Values estimated by a neural network

La1 O6 Sb1 Si1 (space group P2_1/m), (1 0 1) face by ML-DFT (r2SCAN) → specific surface energy 0.94 J m⁻²
In0.875Ga0.125As/GaAs on GaAs(001) by ML-HSE06+SOC (remark: this method failed a lab check) → valence band offset of In0.875Ga0.125As with respect to GaAs 0.31 eV
Li1 Rh2 Zn1 (space group Pmma), (0 0 1) face by ML-DFT (r2SCAN) → specific surface energy 1.05 J m⁻²
YTlF4 (space group I-4), (110) surface by ML-DFT (r2SCAN) → specific surface energy 0.33 J m⁻²
P4/nmm ThOSe(001) on I4/mcm TlInSe2(110) by ML-r²SCAN+rVV10 with HSE06 band edges → valence band offset of ThOSe with respect to TlInSe2 -1.31 eV
a-Ta0.8La0.2O1.97N0.22/4H-SiC stack by ML-r²SCAN with hybrid band edges (remark: a learned potential made the glass; this method failed a lab check) → conduction-edge offset (barrier for electrons) 0.13 eV
P3 Ta1 Zn2 (space group Cmc2_1) by ML-r²SCANh (remark: without LO-TO splitting) → highest phonon wavenumber at q = 0 (without LO–TO splitting) 441 cm^-1
Ag2 Te3 Th1 (space group Cc) by ML-r²SCAN+rVV10 → heat of formation -0.73 eV per atom
interface of In0.3125Ga0.6875As with Al0.5Ga0.5As0.75P0.25 on InP(001) by ML-HSE06+SOC (remark: this method failed a lab check) → valence band offset of In0.3125Ga0.6875As with respect to Al0.5Ga0.5As0.75P0.25 0.22 eV
Fd-3m Ge(111) on 4H SiC(0001)A by ML-r²SCAN+rVV10 with HSE06 band edges → valence band offset of Ge with respect to SiC 1.64 eV
BaPb5Br12 (space group C2/m) by ML-hybrid DFT (HSE06) → estimated band gap 3.56 eV
Y2LuAlCr3Pt (space group R-3m) by ML-DFT (r2SCAN) → B0 82 GPa
F6 Ge1 Zr1 (space group P2/c) by ML-r²SCAN+rVV10 → electron effective mass 3.5 m_e
Fm-3m CaO(100) covered by Pm-3m YZn(100) by ML-r²SCAN+rVV10 (remark: this method failed a lab check) → interface separation energy 1.00 J m⁻²
crystalline IrNb in contact with a-HfO2 by ML-DFT (r2SCAN) (remark: a learned potential made the glass) → work of separation W_sep without relaxation 3.78 J m⁻²
As2 In1 Rb3 (space group P2_1/c), (1 1 -1) face, from the bulk band edges by ML-hybrid DFT (HSE06) → E_vac − E_VBM 2.65 eV
monolayer WSSe (S side down)/Cu(111) interface by ML-r²SCAN+rVV10 with HSE06 band edges (remark: this method failed a lab check) → Ec − EF at the interface 0.43 eV
Fm-3m Li2S(111) on P2_1/m V2O5(001) by ML-r²SCAN+rVV10 with HSE06 band edges → valence band offset of Li2S with respect to V2O5 2.04 eV
Ca1 O3 Ra2 (space group P-3m1) by ML-r²SCAN, with HSE06's ε∞ → static εr 38.8
Al1 Bi2 Li1 O5 (space group C2) by ML-r²SCAN, quasi-harmonic to first order → mean linear thermal expansion coefficient at 300 K from r2SCAN 11.6 ppm/K
Pbcn CaB2O4(101) covered by Fm-3m InTe(110) by ML-r²SCAN+rVV10 (remark: this method failed a lab check) → interface separation energy 0.37 J m⁻²
SrZn8Sn3O15 (space group Cm) by ML-hybrid DFT (HSE06) → high-frequency dielectric constant 3.75
ordered Hf0.5ZrTi0.5Cu (space group P4mm), (1 1 2) face by ML-RPBE → COOH adsorption energy using the revised PBE functional of Hammer, Hansen and Nørskov -2.52 eV
monolayer PdSe2/Ni(111) interface by ML-r²SCAN+rVV10 with HSE06 band edges (remark: this method failed a lab check) → Ec − EF at the interface 1.03 eV
Ga3 Si4 Sr2 (space group Cmc2_1), (5 3 0) face by ML-DFT (r2SCAN) → specific surface energy 0.69 J m⁻²
C22H30MnN12O8 (space group P-1) by ML-r²SCAN+rVV10 → electron effective mass 8.1 m_e
Al1 Be1 Cr1 Se4 (space group Imma), (0 1 1) face by an ML model of the study of adsorption in HSE06+D4 (starting from r²SCAN+rVV10's structures) → E_ads(S) from HSE06+D4 -0.30 eV
Ca2Au4Re3Sn (space group P-4m2) by ML-DFT (r2SCAN) → shear modulus μ 28.8 GPa
Au1 N1 Ti3 (space group Cmcm) by ML-DFT (r2SCAN) → ωp 2.94 eV
Pnma BaH2(100) covered by P2_13 RhSi(100) by ML-r²SCAN+rVV10 (remark: this method failed a lab check) → interface separation energy 1.54 J m⁻²
interface of In0.5625Al0.4375As with Hg0.25Cd0.25Mg0.5S0.4375Se0.5625 on GaSb(110) by ML-HSE06+SOC (remark: this method failed a lab check) → valence band offset of In0.5625Al0.4375As with respect to Hg0.25Cd0.25Mg0.5S0.4375Se0.5625 1.01 eV
Zn0.3125Cd0.125Mg0.5625S0.4375Se0.5625/In0.5Al0.5As0.5P0.5 on InP(001) by ML-HSE06+SOC (remark: this method failed a lab check) → conduction band offset of In0.5Al0.5As0.5P0.5 with respect to Zn0.3125Cd0.125Mg0.5625S0.4375Se0.5625 0.03 eV